compound  space group  theory  ρλ product along the least favorable axis [×10⁻¹⁶ Ω m²]
CoB  Cmcm  ML-r2SCAN  26.1